Estimates for ideal, clean interfaces

[surrogate r2SCAN+rVV10] RuAl (110) on Ho (10-11): work of separation = 3.52 J/m²
[surrogate r2SCAN+rVV10] Pm-3m HoHg(111) on F-43m ZnTe(111)A (remark: this method failed a lab check: work of separation): work of separation = 1.8 J/m²